ML-DD-RSH-CAM predicts that the Cl vacancy (V(Cl)) in Ag2NO3Cl (Pnma) (remark: further charges may be stable) has a (-1/0) level relative to the valence band maximum of 3.75 eV.

ML-r2SCAN meta-GGA gives Sr2Ti4O9F2 (C2/m) an effective hole mass of 4.6 m_0.

ML-r2SCAN+rVV10 predicts that WC (10-10) grown on NiO (100) (remark: this method failed a lab check) has an ideal work of separation of 2.16 J m⁻².

ML-r2SCAN with HSE06 band edges gives Sc on Nd's site in NdOCl (P4/nmm) (in the growth that favours it most) (remark: further charges may be stable) a formation energy with the Fermi level at midgap of 0.65 eV.

ML-r2SCAN meta-GGA gives AgSc/amorphous Al2O3 (remark: a learned potential made the glass; this method failed a lab check) an effective workfunction Φ_eff of 3.47 eV.

ML-r2SCAN+rVV10 with HSE06 band edges gives ThCl4 (101) on AlGaN2 (010) [wurtzite (10-10)] a VBO (film relative to the substrate) of -1.33 eV.

ML-r2SCAN meta-GGA gives BiRu/amorphous HfO2, with 2 O/nm² at the interface (remark: a learned potential made the glass; this method failed a lab check) an effective workfunction Φ_eff of 4.74 eV.

ML-r2SCAN+rVV10 gives AgAuMgSiTe4 (Cc) an isotropic average of the lattice thermal conductivity tensor at 300 K without isotopic disorder (phonon Boltzmann equation, r2SCAN meta-GGA) of 0.38 W m⁻¹ K⁻¹.

ML-r2SCAN meta-GGA gives a (101) slab of Ir6K3Ge5Si (Imm2) a r²SCAN adsorption energy of NH3 of -1.15 eV.

ML-HSE06 hybrid DFT predicts that TbSb3S6 (P21/m) (remark: 4f levels left out) has an estimated VBM–CBM gap of 1.48 eV.

ML-r2SCAN+rVV10 with HSE06 band edges predicts that a PdAs2 (100) contact on rhombohedral MoS2 (0001) (remark: this method failed a lab check) has an electron Schottky barrier of 0.67 eV.

ML-r2SCAN+rVV10 with HSE06 band edges predicts that an In (101) contact on ScAlN2 (110) [wurtzite (10-10)] (remark: this method failed a lab check) has an electron Schottky barrier of 1.73 eV.

ML-r2SCAN meta-GGA gives V3Rh on AlGaN2(0001) a specific interfacial energy of 0.90 J m⁻².

ML-HSE06+SOC predicts that the InAs–In0.25Al0.4375Ga0.3125Sb heterointerface, pseudomorphic on InP(001) (remark: this method failed a lab check) has a CBO (second layer relative to the first layer) of 1.07 eV.

ML-r2SCAN+rVV10 gives bilayer MgCl2 (remark: this method failed a lab check) a W_sep of 0.168 J m⁻².

ML-HSE06 on a learned potential's paths gives Cs migration by the vacancy mechanism in CsUIrO6 (Imma) (charge: 2, path: the easiest) a migration energy ΔEm of 1.31 eV.